La3Pd deposited on HfO2 by ML-DFT-r2SCAN (remark: a learned potential made the glass) -> unrelaxed work of separation 3.15 J/m²
amorphous Ti58Al23La19 oxide by ML-r2SCAN with HSE06's shift (remark: a learned potential made the glass; this method failed a lab check) -> estimated Tauc gap 4.28 eV
glassy Se0.51Ge0.42As0.07 by ML-r2SCAN+D3 (remark: a learned potential made the glass) -> formation energy -0.12 eV/atom
monoclinic V10N (C2/m) by ML-DFT-r2SCAN -> formation energy -0.31 eV/atom
Sr2As2O7 (Pnma), (011) surface by ML-r2SCAN+rVV10 -> surface energy 0.76 J/m2
amorphous AlLaO3 on GaSb by ML-r2SCAN with hybrid band edges (remark: a learned potential made the glass; this method failed a lab check) -> electron barrier 2.48 eV
glassy Te0.4Al0.32Zr0.28O1.84 by ML-r2SCAN+rVV10 (remark: a learned potential made the glass) -> formation energy -2.44 eV/atom
melt-quenched amorphous Ta0.48Ti0.46P0.06 by ML-DFT-r2SCAN (remark: a learned potential made the glass; the modulus is about 15% above a fully relaxed glass's) -> Young's modulus 116 GPa
SiSe2 (I-42d), Se on Si's site by ML-DFT-HSE06 (remark: further charges may be stable) -> transition level above valence band (0/-1) 1.92 eV
F-43m ZnS(100) with a P-421c Pd4S(001) overlayer by ML-r2SCAN+rVV10 (remark: this method failed a lab check) -> work of separation 2.15 J/m²
tetragonal TaNb2Au2 (I4/mmm) by ML-DFT-r2SCAN -> formation energy -0.17 eV/atom
Mo2B/GaP(001) interface by ML-r2SCAN with HSE06 band edges (remark: this method failed a lab check) -> electron barrier 1.13 eV